All values below are estimates from a machine-learned model of what the named method would give, not calculations or measurements. Some random noise has been added.

What does ML-r²SCAN give for the segregation energy (dopant energy at the best interface site minus that inside the semiconductor) of manganese at an interstitial site at the interface of SiGe(100) with an overlayer of amorphous SiO₁.₂₂N₀.₅₂ (remark: an idealized interface; a learned potential made the glass)? about -1.14 eV.
ML-r²SCAN predicts the segregation energy (final minus initial energy as the dopant leaves the semiconductor interior for the best interface site) for one zinc atom in an interstitial position located at the Ge(100)/amorphous La₂O₃ boundary (remark: an idealized interface; a learned potential made the glass) to be about -2.5 eV.
For the binding energy (positive if they attract) (between neutral defects) of the Cr_i–Bi_O pair in baddeleyite (ZrO2), ML-HSE yields 2.2 eV.
In ML-HSE, the association energy for neutral defects (> 0 is attractive) associated with an arsenic substitutional on oxygen adjacent to a hafnium interstitial in HZO (HfZrO$_{4}$) (Pc, monoclinic, alloy in an ordered configuration) is about 3.83 eV.
According to ML-HSE, the binding energy E_b (positive means attraction) for neutral defects for the Cl_{O}–Si_{O} complex in cuprite Cu2O equals 1.9 eV.
Method: ML-r²SCAN; property: minimum segregation energy (interface minus semiconductor interior, at the most favourable site); structure: substitutional boron at the interface of La₄Rh₃ (relaxed from COD 1541074) on Si(111) (remark: an idealized interface); value: about -0.5 eV.
Applied to phosphorus substituting for Si at the interface that Si(100) forms with amorphous Zr₀.₉Al₀.₁O₁.₉₅ (remark: an idealized interface; a learned potential made the glass), ML-r²SCAN gives the interface segregation energy (referenced to the dopant inside the semiconductor, negative if the best interface site attracts it) as -0.88 eV.
The predicted solute segregation energy (energy with the dopant at its preferred interface site less that with it in the semiconductor) for the W_i defect at the plane of contact between amorphous Tm₀.₉Zn₀.₁O₁.₄₅ and Ge(100) (remark: an idealized interface; a learned potential made the glass), using ML-r²SCAN, is -8.4 eV.
The interface segregation energy for a single sodium interstitial in the interfacial region of AuCu (relaxed from COD 9004223)/SiGe(110) (remark: an idealized interface), according to ML-r²SCAN, is about -1.27 eV.
Density functional theory with ML-r2SCAN+rVV10 puts the relaxed separation energy per unit area for the Ru(0001)/Ni₂B(101) interface after the addition of chlorine impurities at 1.3e15 cm⁻² (remark: this method has passed no lab check, and failed one on pairs that react) at about 2.35 J/m^2.
If you need the relaxed interfacial work of separation for Zn(0001) in contact with β-gallia-type Ga₂O₃(100) across an interface containing titanium at an areal density of 8.5 nm^-2 (remark: this method failed a lab check: a work of adhesion's change between two substrates), ML-r2SCAN+rVV10 gives about 1.8 J/m^2.
If you need the binding energy (positive if they attract) (between neutral defects) for V<sub>O</sub>–Pd<sub>Si</sub> in hafnon (HfSiO<sub>4</sub>), ML-HSE gives about 6.17 eV.
With exchange and correlation described by ML-r2SCAN+rVV10, the film-substrate work of separation (including relaxation, with the impurity remaining on the surface where it is more stable) for the interface between K(110) and N-terminated Ta₂N(0001) containing zirconium at an areal density of 11.6 nm^-2 (remark: this method has passed no lab check, and failed one on pairs that react) is about 0.7 J/m^2.
ML-r²SCAN separation energy per unit area (after relaxation, impurity kept on the side that minimizes the energy) for an interface holding nitrogen at 0.60 monolayer coverage between TiN(001) and N-terminated tungsten carbide-type TaN(10-12) (remark: not checked against measurements): 0.1 J/m^2.
For the defect in Si (silicon) made by adding a single niobium interstitial to the As2V complex, we find the ML-HSE attachment energy (one extra neutral interstitial joining a neutral cluster, positive if bound) to be 2.0 eV.
